Approximate values: calculated results with some random noise added.

The approximate r²SCAN functional places the interfacial segregation energy relative to bulk GaAs for Te_As at the Al0.25Ga0.75As/GaAs(001) interface (1.56×10¹⁴ per cm²) at about 0.03 eV.
The table lists the approximate r²SCAN E(d = 4.03 Å) − E(nearest pair) for q = +1 (lowest found) for the (Vac_{O}–Zn_{In}) defect complex in c-In2O3 as 0.6 eV.
If approximate HSE is used for the (P_{Si}–F_{O}) defect complex in tetragonal ZrSiO4 (I41/amd, #141), the resulting association energy for neutral pair from neutral constituents (positive = bound) is 3.3 eV.
The table lists the approximate r²SCAN E(d = 4.45 Å) − E(nearest pair) for q = -2 (lowest found) for the (Zr_{Hf}–C_{O}) defect complex in m-HfO2 as 0.08 eV.
The table lists the approximate r²SCAN (VASP, unrelaxed, k points: 4) segregation energy with respect to a bulk site for B_Si at the a-Ti0.50Si0.50/Si contact (plane 5, site 2, 4 Si neighbours, sample 5) as about -0.67 eV.
